Surrogate-model predictions

Within ML-predicted hybrid DFT (HSE06), vacancy-mediated Cl diffusion on the C sublattice in 3C-silicon carbide (q = -1) is found to have a migration barrier of 4.06 eV.
Within ML-estimated DFT (r2SCAN), vacancy-mediated Mo diffusion on the Zn sublattice in zinc-blende ZnSe (q = +2) is found to have a migration barrier of 1.82 eV.
Within ML-predicted DFT (r2SCAN), diffusion of interstitial Al in diamond-cubic silicon (q = +3) is found to have a migration barrier of 1.09 eV.
Within surrogate hybrid DFT (HSE06), Sb migration by the interstitial mechanism in ZrO2 in P21/c (monoclinic, charge +1) is found to have a migration barrier of 2.14 eV.
Within ML-predicted DFT (r2SCAN), diffusion of interstitial Pt in θ-alumina (q = +1) is found to have a migration barrier of 0.65 eV.
Within ML-DFT (r2SCAN), diffusion of interstitial Ge in wurtzite gallium nitride (q = 0) is found to have a migration barrier of 1.15 eV.
Within ML-DFT (r2SCAN), Br migration by the interstitial mechanism in GaAs in F-43m (zinc-blende, charge +3) is found to have a migration barrier of 1.58 eV.
Within estimated DFT (r2SCAN), Mo migration by the interstitial mechanism in LaAlO3 in R-3c (rhombohedral, charge +3) is found to have a migration barrier of 2.16 eV.
Within ML-predicted DFT (r2SCAN), vacancy-mediated Al diffusion on the C sublattice in rock-salt tantalum carbide is found to have a migration barrier of 4.25 eV.
Nb migration by the vacancy mechanism in ZnO in P63mc (wurtzite, on Zn's site, paired with a vacancy of Zn, charge +1) was studied in estimated DFT (r2SCAN), where its migration barrier equals 1.77 eV.
Diffusion of interstitial H in zinc-blende indium phosphide (q = -1) was studied in estimated DFT (r2SCAN), where its migration barrier equals 1.09 eV.
Vacancy-mediated P diffusion on the O sublattice in bixbyite yttrium oxide (q = +1) was studied in estimated DFT (r2SCAN), where its migration barrier equals 2.03 eV.
Hf migration by the vacancy mechanism in CaF2 in Fm-3m (fluorite-type, on Ca's site, paired with a vacancy of Ca, charge 0) was studied in surrogate DFT (r2SCAN), where its migration barrier equals 2.79 eV.
Within ML-estimated DFT (r2SCAN), diffusion of interstitial Au in cuprite cuprous oxide (q = -1) is found to have a migration barrier of 0.65 eV.
Pd migration by the vacancy mechanism in Nb in Im-3m (bcc, on Nb's site, paired with a vacancy of Nb) was studied in surrogate DFT (r2SCAN), where its migration barrier equals 1.25 eV.
Within surrogate DFT (r2SCAN), Mn migration by the interstitial mechanism in MgO in Fm-3m (rock-salt, charge 0) is found to have a migration barrier of 0.25 eV.